# Approximate values from a learned model for known or invented materials

Calculations on amorphous W<sub>67</sub>Cu<sub>33</sub> alloy with ML-r2SCAN (remark: a learned potential made the glass; the modulus is about 15% above a fully relaxed glass's) yield a Young's modulus of 182 GPa.
Calculations on the (001) surface plane of ZrAuSiPb (space group P4/nmm) with ML-RPBE yield an adsorption energy of S by RPBE of -0.18 eV.
Calculations on the tetragonal Zr<sub>2</sub>Si(211)/tetragonal BaHfN<sub>2</sub>(001) interface with ML-r2SCAN+rVV10 (remark: this method failed a lab check) yield a work of separation of 1.21 J/m².
Calculations on AlCd<sub>2</sub>AgSe<sub>4</sub> (space group Cm) with ML-r2SCAN+rVV10 yield a formation energy of -0.66 eV per atom.
Calculations on Pd<sub>5</sub>Ni<sub>4</sub>Al<sub>3</sub>Mg<sub>3</sub> (space group P6<sub>3</sub>/mmc) with ML-r2SCAN yield a bulk modulus of 137 GPa.
With ML-r2SCAN, we obtain for an amorphous SiO<sub>2</sub>/HfO<sub>2</sub> stack with an oxide layer whose cations are 75% zirconium and 25% phosphorus (remark: a learned potential made the glass; this method failed a lab check; the HfO2 is largely crystalline) a threshold shift of -0.179 V.
Calculations on the (001) surface plane of SnMg<sub>4</sub>YSb<sub>2</sub>Se<sub>8</sub> (space group C2/m) with ML-r2SCAN yield a surface energy of 0.22 J/m².
With ML-HSEsol, we obtain for Cu<sub>3</sub>BiSr<sub>2</sub>O<sub>6</sub> (space group P4/mmm) an estimated band gap of 1.84 eV.
Calculations on Ir<sub>2</sub>RhOs (space group P4/mmm) with ML-r2SCAN yield a plasma frequency of 8.84 eV.
Calculations on a Se-on-P substitution (SeP) in PtP<sub>2</sub> (space group Pa-3) with ML-r2SCAN with HSE06 band edges (remark: further charges may be stable) yield a transition level above valence band (+1/0) of 1.49 eV.
Calculations on Ba6Sb2PI3 (space group C2/m) with ML-r2SCAN+rVV10 yield a hole mass of 2.48 m_e.
Calculations on a-HfO<sub>2</sub>-Ta<sub>2</sub>O<sub>5</sub>-GeO<sub>2</sub> (molar ratio 51.5:17:31.6) with ML-r2SCAN+rVV10 (remark: a learned potential made the glass) yield a formation energy of -2.97 eV/atom.
With ML-r2SCAN, we obtain for a neutral Sr vacancy in SrAu2Zn2 (space group I4/mmm) (Sr-rich) a formation energy of 3.15 eV.
Calculations on scandium dissolved at low concentration in W (space group Im-3m) with ML-r2SCAN yield a heat of solution from its element of 0.17 eV.
With ML-r2SCAN+rVV10, we obtain for amorphous Co61In39 oxide (remark: a learned potential made the glass) a Young's modulus of 107 GPa.
Calculations on the (011) surface of GaAg3S3 (space group P212121) with ML-r2SCAN yield an ionization energy of 5.73 eV.
With ML-r2SCAN with HSE06 band edges, we obtain for a F-on-O substitution (FO) in Sr<sub>2</sub>BaO<sub>3</sub> (space group Immm) (remark: further charges may be stable) a transition level above valence band (+1/0) of 3.95 eV.
Calculations on Pt<sub>3</sub>NiLa<sub>3</sub>Si<sub>2</sub> (space group Pm-3m) with ML-r2SCAN yield a plasma frequency of 3.63 eV.
Calculations on a-SiO<sub>2</sub>-MgO (molar ratio 96:4) with ML-HSE06 (remark: a learned potential made the glass) yield an estimated gap with tail states of 6.13 eV.
Calculations on an O vacancy (VO) in La<sub>5</sub>O<sub>2</sub>NSe<sub>4</sub> (space group C2/m) with ML-DD-RSH-CAM (remark: further charges may be stable) yield a transition level above valence band (+1/0) of 2.41 eV.
Calculations on Ga<sub>2</sub>Sr<sub>3</sub>P<sub>4</sub> (space group Pnnm) with ML-r2SCAN yield a static dielectric constant of 15.9.
With ML-r2SCAN+rVV10 with HSE06 band edges, we obtain for a fcc Al(100)/orthorhombic ScAlN<sub>2</sub>(010) [wurtzite (10-10)] stack (remark: this method failed a lab check) an electron barrier of 1.56 eV.
With ML-r2SCAN, we obtain for LaZnGeN (space group R3m) a formation energy of -0.75 eV per atom.
With ML-r2SCAN, we obtain for Rh<sub>6</sub>Pt<sub>3</sub>Os<sub>3</sub>Mg<sub>2</sub>Y<sub>4</sub> (space group R-3m) a plasma frequency of 2.89 eV.
Calculations on Zn migration by the vacancy mechanism in ZnIn2Te4 (space group I-4) (charge: 2, path: the easiest) with ML-r2SCAN+rVV10 on a learned potential's paths yield a migration barrier of 1.36 eV.
With ML-r2SCAN, we obtain for Sn<sub>2</sub>PtCa<sub>8</sub> (space group C2/m) a bulk modulus of 31.8 GPa.
With ML-PBEsol + SOC, we obtain for Sc6Ru5Al (space group Immm) a phonon-limited resistivity at 300 K of 12.9 μΩ cm.
With ML-r2SCAN, we obtain for amorphous Al53Y25Sc12Si10 oxide (remark: a learned potential made the glass) an estimated gap with tail states of 4.34 eV.
Calculations on a S interstitial (S<sub>i</sub>) in VZn<sub>2</sub>Sb<sub>3</sub> (space group Cmc2<sub>1</sub>) with an ML model of the study of a defect (r2SCAN, against HSE06's band edges) (remark: further charges may be stable) yield a defect's formation energy in mid-gap, under the growth that favours it of 2.10 eV.
Calculations on the Si<sub>1−x</sub>Ge<sub>x</sub> (x = 0.3125)/InAs heterojunction, (001) orientation, at the in-plane lattice constant of Si with ML-HSE06 + SOC (remark: this method failed a lab check) yield a hole barrier from the first layer into the second of -0.48 eV.
Calculations on NaZn<sub>4</sub>Cu<sub>5</sub> (space group P4/mmm) with ML-r2SCAN yield a formation energy of -0.02 eV per atom.
Calculations on Ge on Se's site in Sr3GeSe (space group Pnma) with ML-DD-RSH-CAM (remark: further charges may be stable) yield a transition level above valence band (0/-1) of 0.41 eV.